Estimates for ideal, clean interfaces

When LiTl(100) (Pm-3m) covered by Pt(111) (Fm-3m) is calculated with ML-predicted r2SCAN+rVV10, the ideal work of separation is 3.04 J/m^2.
We ran ML-predicted r2SCAN+rVV10 on GaS(0001) (P63/mmc) covered by CuSe2(010) (Pnnm) (remark: this method failed a lab check: work of separation) and found that its ideal work of separation is 0.22 J/m^2.